## Al5BO5 [R3, No. 146], calculated at 300 K
ML-r2SCAN meta-GGA results
κL (isotopically pure): 28.4 W/m·K

## Y0.58Al0.36Si0.06O1.53 glass
an ML model of a learned potential results
mass density: 4.30 g/cc